Estimated by a model fitted to DFT

compound, symmetry, system, functional, remark, result
β-Ga2O3, C2/m, indium atom occupying a gallium site paired with a manganese interstitial, ML-estimated HSE06, -, binding energy of the +2 complex -0.06 eV
zinc-blende CdTe, -, Cu_Cd substitution paired with Mn replacing a Cd atom, surrogate HSE06, -, binding energy (Fermi level at the valence band's top) 0.09 eV
anatase TiO2, I41/amd, As at a site normally held by Ti directly beside In at a site normally held by Ti, surrogate HSE06, -, complex binding energy with E_F at the conduction band's bottom 0.07 eV
ZnTe, -, "Si on Zn moving with a neighbouring V_Zn in charge state 0, zinc-blende", surrogate r2SCAN, -, migration energy 1.86 eV
wurtzite ZnO, P63mc, Nb on Zn's site next to Sr on Zn's site, ML-estimated HSE06, -, binding energy with pair and constituents neutral 0.06 eV
alpha-quartz SiO2, P3221, one O atom in an interstitial position adjacent to substitutional Ag on the Si site, estimated HSE06, -, complex binding energy for total charge -5 -2.51 eV
SiGe, F-43m, "Ru migration by the interstitial mechanism, ordered zinc-blende, charge +2", ML-r2SCAN, -, kinetic barrier to long-range diffusion 1.22 eV
zinc-blende GaP, -, Pd atom at an interstitial site [+2], ML-estimated r2SCAN, -, migration barrier 0.82 eV
monoclinic ZrO2, -, Ca on Zr's site next to Te on O's site, ML-estimated HSE06, -, binding energy (Fermi level at the host's own trapped hole's level) 2.02 eV
ceria (CeO2), -, substitutional Mo on the Ce site next to the H interstitial, ML-HSE06, -, energy gain upon Mo_Ce(0) + H_i(+1) → Mo_Ce–H_i(+1) 0.42 eV
cubic Sc2O3, Ia-3, C substituting for Sc paired with a Fe_i interstitial, estimated HSE06, shallow levels aren't counted, thermodynamic -2/-3 level above the valence band 4.71 eV
α-Al2O3, -, Na replacing an Al atom next to Te substituting for O, ML-HSE06, -, binding energy of the +2 complex 4.34 eV
wurtzite AlN, P63mc, substitutional Al on the N site and substitutional B on the Al site on neighbouring sites, ML-predicted HSE06, -, energy released by the reaction Al_N(-1) + B_Al(0) → Al_N–B_Al(-1) 1.96 eV
diamond cubic Si, Fd-3m, nearest-neighbour pair of a single B atom replacing Si and Ru occupying one Si site, surrogate HSE06, -, binding energy evaluated at mid-gap 0.75 eV
zircon (ZrSiO4), -, Be atom occupying a Zr site paired with substitutional Ga on the Zr sublattice, ML-estimated HSE06, shallow levels aren't counted, location of ε(-1/-2) above the valence band edge 1.7 eV
fluorite CaF2, -, In interstitial [+3], estimated HSE06, -, rate-limiting migration barrier 2.23 eV
"crystalline InGaZnO4, with Ga and Zn ordered in rows", -, Sb on Ga's site next to Y on In's site, ML-predicted HSE06, -, binding energy at E_F = the conduction band's bottom 0.06 eV
zinc-blende BAs, -, tungsten at a boron site beside an iron atom occupying a boron site, surrogate HSE06, -, binding energy associated with Fe_B(+1) + W_B(+1) → Fe_B–W_B(+2) 0.82 eV
HfO2, Pca21, Al_Hf-S_O pair, ML-estimated HSE06, shallow levels aren't counted, E_C − ε(+3/+1) 4.05 eV
HfSiO4, I4_1/amd, Y at the Hf position paired with interstitial vanadium, ML-predicted DFT-HSE06, shallow levels aren't counted, transition level above valence band (+2/+1) 2.8 eV
ZnSe, -, "Fe atom at an interstitial site carrying total charge +2, zinc-blende", ML-r2SCAN, -, migration barrier 0.54 eV
rutile GeO2, -, Cu at a Ge site paired with interstitial Fe, surrogate HSE06, shallow levels aren't counted, transition level for +2/+1 relative to the VBM 0.08 eV
sphalerite (ZnS), -, one Te atom in place of a host S atom in the first coordination shell of La substituting for Zn, estimated HSE06, -, energy gain upon La_Zn(+1) + Te_S(0) → La_Zn–Te_S(+1) 0.02 eV
β-Si3N4, P63/m, Fe on Si's site next to Sc on Si's site, ML-predicted HSE06, shallow levels aren't counted, transition level below conduction band (0/-1) 4.84 eV